Estimates, from a fitted model

For each compound: ML-estimated linear expansion coefficient [ppm/K]; ML-estimated atomic volume [Å³]; ML-estimated indentation hardness [GPa]
In3O28: 25.1 15.25 2.26
orthorhombic Mo2PN3 (Cmc21, no. 36): 5.7 10.60 18.8
Cs0.1K0.9: 63.3 79.4 0.129
PrCo3O6: 9.6 10.75 10.3
ScAgSe2: 14.3 22.1 1.44
Li0.2Y0.8: 14.1 30.8 0.64
Hf2CFe: 7.6 14.82 8.9
Ti4Ba3GeO13: 9.9 13.02 7.5
Ni6Te3Cl2O12: 12.4 13.79 5.2
Yb0.1Lu1.9O3: 7.7 14.08 11.9
RbSi2O4: 13.2 14.29 7.6
Ca3Ge3IrPdF24: 16.3 13.82 3.13
AgGdTe2: 14.1 29.2 1.29
IrPrO4: 8.2 12.67 9.3
InHfNiC: 9.7 14.58 5.1
orthorhombic IrSm3O7 (Pna21, no. 33): 7.9 13.33 9.6
Fe1.96Co0.04N0.721C0.159: 17.0 9.92 7.9
Mn2EuLiSi4O12: 7.0 11.59 9.7
WCaO3: 9.0 11.93 10.7
Ti0.928Al1.018Si0.03W0.024: 10.9 16.22 4.18
In3Cr3Sc4O15: 8.3 11.18 12.7
Be12Mn0.1Ti0.9: 9.1 8.70 12.5
Tm2Ge3As3 (Pnnm): 12.5 20.8 4.34
MnSi0.41Ge0.59: 14.7 13.17 7.2
HoPt (P-6m2): 12.0 21.3 3.34
SrBe13: 9.8 10.37 12.2
Ir2O: 5.0 12.60 7.6
Ti0.23V0.77: 8.8 14.61 4.14
Re0.95Ba0.05: 6.6 15.76 8.8
Ni0.45Co0.55Cr2O4: 8.0 10.25 12.0
Ni2Si0.3Ge0.7O4: 9.8 9.83 10.3
AlZrMo2Si2: 8.2 15.39 10.6